Formula & Functional & Remark & Work of separation [J/m^2] \\
\hline
Ti$_3$SiC$_2$ (0001)/BeTe (110) interface & ML-r2SCAN+rVV10 & this method failed a lab check & 2.27 \\